Estimated by a model fitted to DFT

According to ML-r2SCAN+rVV10, the tetragonal InBi(102)/hexagonal Mg(0001) interface has an ideal work of separation (W_sep) of 0.8 J/m2.
According to ML-r2SCAN+rVV10, the C49 ZrSi₂(010)/δ-Ni₂Si(001) interface has an ideal work of separation (W_sep) of 4.2 J/m2.
According to ML-r2SCAN+rVV10, the orthorhombic SrCaSi(100)/cubic antiperovskite Ca₃PN(100) interface has an ideal work of separation (W_sep) of 1.3 J/m2.
According to ML-r2SCAN+rVV10, the fcc Cu(110)/cubic InP(110) interface (remark: this method failed a lab check: work of separation) has an ideal work of separation (W_sep) of 1.8 J/m2.
According to ML-r2SCAN+rVV10, the L12 NbIr₃(111)/cubic CoSi₂(110) interface has an ideal work of separation (W_sep) of 4.7 J/m2.
At the ML-r2SCAN+rVV10 level, the B2 VTc(111)/cubic LiCl(100) interface (remark: this method failed a lab check: work of separation) shows an ideal work of separation (W_sep) of 0.8 J/m2.
According to ML-r2SCAN+rVV10, the cubic Na₂S(110)/trigonal BaSb₂O₆(10-11) interface has an ideal work of separation (W_sep) of 0.8 J/m2.
At the ML-r2SCAN+rVV10 level, the C15 HfMo₂(111)/hexagonal Mg(10-10) interface shows an ideal work of separation (W_sep) of 3.4 J/m2.
According to ML-r2SCAN+rVV10, Pm-3m ThTe(110) on R-3c Ni3C(10-14) has an ideal work of separation (W_sep) of 3.4 J/m2.
At the ML-r2SCAN+rVV10 level, the orthorhombic ZrSi(001)/orthorhombic Ta₃N₅(001) interface (remark: this method failed a lab check: work of separation) shows an ideal work of separation (W_sep) of 3.3 J/m2.
At the ML-r2SCAN+rVV10 level, the tetragonal NbPd₃(101)/rhombohedral FeBO₃(0001) interface (remark: this method failed a lab check: work of separation) shows an ideal work of separation (W_sep) of 2.8 J/m2.
According to ML-r2SCAN+rVV10, the orthorhombic RuAs₂(010)/rhombohedral LaAlO₃(0001) interface has an ideal work of separation (W_sep) of 1.1 J/m2.
According to ML-r2SCAN+rVV10, the fcc Cu(100)/rhombohedral IrF₃(10-14) interface (remark: this method failed a lab check: work of separation) has an ideal work of separation (W_sep) of 2.6 J/m2.
According to ML-r2SCAN+rVV10, Fm-3m Al(111) on Fm-3m ScB12(111) has an ideal work of separation (W_sep) of 3.6 J/m2.
According to ML-r2SCAN+rVV10, the cubic LuS(100)/cubic CoAl(100) interface has an ideal work of separation (W_sep) of 3.3 J/m2.
At the ML-r2SCAN+rVV10 level, the D0a TaNi₃(010)/cubic LaH₂(110) interface shows an ideal work of separation (W_sep) of 2.6 J/m2.